Crystal	Space group	Method	Electron effective mass [m_0]
triclinic TiScSbO₆	P1, No. 1	ML-r2SCAN+rVV10	1.74
orthorhombic FeCsLaCaO₆	Pmc2₁, No. 26	ML-r2SCAN+U	6.3
trigonal MoNd₂O₆	P321, No. 150	ML-r2SCAN+U, without spin-orbit coupling, over all directions	3.8
trigonal FrGaS₂O₈	P3̄, No. 147	ML-r2SCAN	0.59
monoclinic AlBe₂PN₄	Pc, No. 7	ML-r2SCAN+rVV10	0.63
BaGeCa2O8	P-3	ML-r2SCAN	1.28
monoclinic PaLiNa₂Se₄	P2/m, No. 10	ML-r2SCAN+rVV10	9.4
monoclinic SnIn₆Te₁₀	C2, No. 5	ML-r2SCAN+rVV10	0.51
monoclinic Ag₃NaRb₄F₈	P2₁/c, No. 14	ML-r2SCAN	0.63
monoclinic MnScSrSbO₆	Pc, No. 7	ML-r2SCAN+U	0.53
monoclinic BiYLa₆O₁₂	P2/m, No. 10	ML-r2SCAN+rVV10	1.39
monoclinic RhCu₃Fe₃Cd₃O₁₂	P2₁/m, No. 11	ML-r2SCAN+U	6.0